Surrogate-model predictions

At the ML-HSE06 level, Cr at a site normally held by C in the first coordination shell of Ag occupying one C site in diamond (C) shows an energy lowering upon pairing, Ag_C(-1) + Cr_C(0) → Ag_C–Cr_C(-1) of 5.44 eV.

At the ML-HSE06 level, a single F interstitial directly beside the Sr_Si substitutional defect in α-quartz SiO2 (P3221) (remark: shallow levels aren't counted) shows a (-1/-2) level measured from the valence band maximum of 3.75 eV.

At the ML-estimated HSE06 level, Zr on Al's site next to interstitial Ni in α-Al2O3 (remark: shallow levels aren't counted) shows a position of the 0/-1 level above the VBM of 6.95 eV.

At the surrogate HSE06 level, one F atom in place of a host O atom directly beside a single O interstitial in bixbyite In2O3 shows an equilibrium binding energy at mid-gap of 0.21 eV.

At the surrogate HSE06 level, a nearest-neighbor pair of La on the Hf site and Br in place of one O atom in HfO2 (Pca21) shows a reaction energy gain for Br_O(+3) + La_Hf(-1) → Br_O–La_Hf(+2) of 0.95 eV.

According to estimated HSE06, interstitial Na next to interstitial Ni in zinc-blende ZnSe has a binding energy (positive if they attract) (Na_i(+1) + Ni_i(0) → Na_i–Ni_i(+1)) of 0.12 eV.

According to ML-predicted HSE06, a single Cu interstitial and one Ni atom in an interstitial position on neighbouring sites in β-Ga2O3 has a complex binding energy for total charge +2 of -0.13 eV.

According to ML-estimated HSE06, a complex of a B_Zr substitution and a Mg_Zr substitution in monoclinic ZrO2 (remark: shallow levels aren't counted) has a +1/0 charge-state transition energy above the VBM of 0.83 eV.

At the ML-estimated HSE06 level, a fluorine interstitial paired with interstitial lithium in wurtzite ZnO shows a neutral binding energy of 2.77 eV.

At the ML-estimated HSE06 level, Ge on the Si site next to a Se atom occupying a C site in 4H-SiC (P63mc) shows a binding energy (Fermi level at the conduction band's bottom) of -0.03 eV.

According to surrogate r2SCAN, the -5 state of Li(Ga) diffusing via V(Ga) in zinc-blende GaP has a migration barrier of 1.82 eV.

At the ML-HSE06 level, the 1NN complex of one Cd atom in place of a host Si atom with the F-on-O substitution in HfSiO4 (I41/amd) (remark: shallow levels aren't counted) shows a position of the +1/0 level above the VBM of 0.85 eV.

At the ML-estimated HSE06 level, As on Si's site next to Pd on Si's site in silicon (remark: shallow levels aren't counted) shows a ε(+1/0) above the valence band maximum of 0.55 eV.

At the ML-estimated HSE06 level, the P_Se substitutional defect next to one Zr atom in place of a host W atom in bulk 2H-WSe2 shows a reaction energy gain for P_Se(-1) + Zr_W(0) → P_Se–Zr_W(-1) of 0.11 eV.

According to ML-predicted HSE06, a single Fe atom replacing Zr next to substitutional In on the Zr site in Hf0.5Zr0.5O2 in hafnia's polar orthorhombic form, with Hf and Zr in alternate (001) planes has an equilibrium binding energy at mid-gap of -0.09 eV.

At the ML-HSE06 level, the N_i defect as a nearest neighbour of the Li_i defect in zinc-blende GaAs (F-43m) shows a binding energy of the pair in charge state 0 of 0.89 eV.

According to surrogate HSE06, a vacancy of O next to interstitial Be in zircon, ZrSiO4 has a reaction energy gain for v_O(0) + Be_i(+2) → v_O–Be_i(+2) of 1.16 eV.

At the ML-predicted HSE06 level, a Zr_Mg substitution beside Li replacing a Mg atom in MgO (Fm-3m) shows a charge-neutral pair binding energy of 5.78 eV.

At the ML-estimated HSE06 level, substitutional W on the Al sublattice beside a Sr atom occupying a La site in rhombohedral LaAlO3 shows an energy lowering upon pairing, Sr_La(-1) + W_Al(0) → Sr_La–W_Al(-1) of 0.1 eV.

According to surrogate HSE06, the 1NN complex of one B atom in place of a host La atom with a single Ni interstitial in hexagonal La2O3 has a reaction energy gain for B_La(+1) + Ni_i(+3) → B_La–Ni_i(+4) of 0.89 eV.

According to ML-predicted r2SCAN, vacancy-assisted Hf on Ni sites (with V_Ni) in Ni (fcc) has an activation energy for migration of 1.37 eV.

At the ML-estimated HSE06 level, a nearest-neighbor pair of a sodium interstitial and gallium at a boron site in hexagonal BN shows a binding energy for all-neutral constituents of 1.71 eV.

At the surrogate HSE06 level, Ca in place of one In atom next to a Sn_Zn substitution in crystalline InGaZnO4, with Ga and Zn ordered in rows shows a binding energy (positive if they attract) (between neutral defects) of 3.2 eV.

At the estimated HSE06 level, substitutional B on the Ti site next to substitutional Mg on the Ti site in rutile TiO2 shows a binding energy for B_Ti(+1) + Mg_Ti(-2) → B_Ti–Mg_Ti(-1) of 0.74 eV.